Surrogate-model predictions

compound & functional & remark & work of separation [J/m²] \\
\hline
Pd4Se(100) grown on CsAgO(110) & ML-r2SCAN+rVV10 & this method failed a lab check: work of separation & 1.12 \\